- HgC₄W₂H₄Cl₂ (C2/m): ML-r2SCAN+rVV10 vibrational free energy (100 K) 148.5 meV/atom